A fitted model's guesses for materials that may not exist (not calculations)

trigonal ScGeBO5 in P3_1, Ge-on-B antisite defect, growth conditions giving the lowest defect formation energy
functional: ML-r²SCAN with HSE06 band edges
remark: further charges may be stable
formation energy for EF in the middle of the band gap: 1.06 eV

tetragonal Li3Pd3Be2 (001) in P4mm
functional: ML-RPBE
DFT-RPBE adsorption energy E_ads of H: -0.34 eV

glassy gallium-silicon-antimony-tellurium-sulfur (3 at.% Ga, 8 at.% Si, 35 at.% Sb, 27 at.% Te and 27 at.% S)
functional: ML-r²SCAN+D3
remark: a learned potential made the glass
E_form: -0.20 eV/atom

C8H7BF3K in P21
functional: ML-r²SCAN+rVV10
predicted E_gap: 3.73 eV

monoclinic Ca2Mg3Be3Zn2Se4S6 in P2_1/c
functional: ML-r2SCAN meta-GGA
effective mass of electrons: 0.56 m0

hexagonal ordered Ba0.5Sr0.5Te in P6_3/mmc
functional: ML-r²SCAN+rVV10
effective mass of electrons: 0.42 m0

Ga2Ru2Al in C2/c
functional: ML-r2SCAN meta-GGA
compression modulus: 172 GPa

monoclinic ordered CuInSe0.5S1.5 in C2, Pr at the In position
functional: ML-HSE06 hybrid DFT
remark: further charges may be stable; 4f levels left out
ε(0/−1) − Ev: 1.47 eV

MoSSe monolayer (Se side down)/gold(110) interface
functional: ML-r²SCAN+rVV10 with HSE06 band edges
remark: this method failed a lab check
Schottky barrier Φn: 0.74 eV

Ga0.1875Al0.8125As0.8125Sb0.1875/AlAsSb (Sb fraction 0.5) interface, (001) orientation, at the in-plane lattice constant of In0.8125Ga0.1875P
functional: ML-HSE06+SOC
remark: this method failed a lab check
VBM of Ga0.1875Al0.8125As0.8125Sb0.1875 relative to AlAs0.5Sb0.5: -0.24 eV

In0.9375Ga0.0625P/In0.4375Al0.375Ga0.1875As on InP(001)
functional: ML-HSE06+SOC
remark: this method failed a lab check
VBM of In0.9375Ga0.0625P relative to In0.4375Al0.375Ga0.1875As: -0.25 eV

hexagonal KAl3Ge2O9 in P6_3/mmc
functional: ML-r2SCAN meta-GGA
compression modulus: 132 GPa

monoclinic Si(PO4)(OH) in C2/c
functional: ML-r2SCAN meta-GGA
effective mass of a hole (m*h): 2.31 m0

monoclinic NaZnSi3N5 in P2_1
functional: ML-r2SCAN meta-GGA
heat of formation: -1.05 eV/atom

tetragonal SmSc5CuAu4 in P4/mmm
functional: ML-r2SCAN meta-GGA
elastic shear modulus: 40.0 GPa

YAu/c-BN(001) Schottky contact
functional: ML-r²SCAN with HSE06 band edges
remark: this method failed a lab check
Schottky barrier Φn: 3.32 eV

HfN on SiGe(110)
functional: ML-r²SCAN with HSE06 band edges
remark: this method failed a lab check
Schottky barrier Φn: 0.79 eV

P3121 BeF2(10-10) on P63/mmc Pr(0001)
functional: ML-r²SCAN+rVV10
remark: this method failed a lab check
work of separation: 1.62 J m⁻²

amorphous Si83Sc17 oxide
functional: ML-r2SCAN meta-GGA
remark: a learned potential made the glass
predicted energy gap including band tails: 4.55 eV

orthorhombic Ag2GeS2Se (021) in Cmc2_1
functional: ML-r²SCAN+rVV10
ionization potential (IP): 5.77 eV

tetragonal Mn8TeMo7O24 in I4/m
functional: ML-r²SCAN+U
effective mass of electrons: 5.6 m0

aluminum fluoride (10−10) covered by cobalt aluminide (110)
functional: ML-r²SCAN+rVV10 with HSE06 band edges
Schottky barrier Φn: 2.80 eV

Al0.4375Ga0.5625As/ZnTe on Ge(110)
functional: ML-HSE06+SOC
remark: this method failed a lab check
CBM of ZnTe relative to Al0.4375Ga0.5625As: 0.13 eV

TaO1.82N0.45/tungsten disulfide monolayer gate stack
functional: ML-r²SCAN with hybrid band edges
remark: a learned potential made the glass; this method failed a lab check
CBO (Ta1O1.82N0.45 relative to WS2): 0.40 eV